These calculated values have been blurred a little, so none is exact.

This section concerns monolayer MoTe2 stacked on monolayer MgPSe3 (remark: this method failed a lab check: barrier for holes), whose valence-band edge of MgPSe3 above that of MoTe2 in approximate r2SCAN+rVV10 with HSE06 band edges is -0.96 eV.
With approximate r2SCAN+rVV10 with HSE06 band edges, the valence-band edge of MoS2 above that of BiOCl for monolayer BiOCl stacked on monolayer MoS2 (remark: this method failed a lab check: barrier for holes) is about 2.3 eV.
With exchange and correlation described by approximate r2SCAN+rVV10 with HSE06 band edges, the valence-band edge of BiClTe above that of LaOCl for monolayer LaOCl stacked on monolayer BiClTe (remark: this method failed a lab check: barrier for holes) is 2.4 eV.
In the case of monolayer SnSb2Te4 stacked on monolayer Bi2Te2S (remark: unreliable, as it has next to no gap; this method failed a lab check: barrier for holes), the valence-band edge of Bi2Te2S above that of SnSb2Te4 from approximate r2SCAN+rVV10 with HSE06 band edges is about -0.54 eV.
In the approximate r2SCAN+rVV10 with HSE06 band edges description of HfS2 on MgAl2Se4 (remark: this method failed a lab check: barrier for holes), the valence-band edge of MgAl2Se4 above that of HfS2 is about 2.14 eV.
In the approximate r2SCAN+rVV10 with HSE06 band edges description of monolayer WSTe stacked on monolayer WSSe (remark: this method failed a lab check: barrier for holes), the valence-band edge of WSSe above that of WSTe is about -0.6 eV.
The table lists the approximate r2SCAN+rVV10 with HSE06 band edges valence-band edge of WSeS above that of Mo0.25W0.75S2 for monolayer Mo0.25W0.75S2 stacked on monolayer WSeS (remark: this method failed a lab check: barrier for holes) as about -0.2 eV.
In the approximate r2SCAN+rVV10 with HSE06 band edges description of GaGeTe on GeSe (remark: this method failed a lab check: barrier for holes), the valence-band edge of GeSe above that of GaGeTe is 0.7 eV.
Within the approximate r2SCAN+rVV10 with HSE06 band edges approximation, the valence-band edge of Mo0.75W0.25S2 above that of GaS for monolayer GaS stacked on monolayer Mo0.75W0.25S2 (remark: this method failed a lab check: barrier for holes) takes the value about 0.84 eV.
Approximate r2SCAN+rVV10 with HSE06 band edges | monolayer Bi2Te2S stacked on monolayer PtSeS (remark: this method failed a lab check: barrier for holes) | valence-band edge of PtSeS above that of Bi2Te2S | -1.09 eV
For monolayer PtTeS stacked on monolayer TiNBr (remark: this method failed a lab check: barrier for holes), the approximate r2SCAN+rVV10 with HSE06 band edges valence-band edge of TiNBr above that of PtTeS is about -0.06 eV.
